Approximate values from a learned model for materials that may not exist:

Crystal & Symmetry & Case & Method & Result \\
\hline
(100) Al6CoO8 surface & Fm-3m, No. 225 & - & ML-DFT (r2SCAN) & energy of oxygen adsorption with the regularized-restored SCAN (r²SCAN) functional -0.65 eV \\
(011) Y11PdW12O48 surface & Pm, No. 6 & - & an ML model of the study of adsorption in HSE06+D4 (starting from r2SCAN's structures) & ΔE_ads of H (HSE06-D4) -0.69 eV \\
(114) AuPd2Al5 surface & I4/mmm, No. 139 & - & ML-DFT (r2SCAN) & r2SCAN Ead(CO) -0.76 eV \\
Lu2O3 & Pbcn & (100) surface & an ML model of the study of adsorption in HSE06 (starting from r2SCAN's structures) & N adsorption energy (HSE06) 2.40 eV \\